ScZrV2O6 (P1, triclinic) | ML-r²SCAN+U | width of the magnon spectrum: 60 meV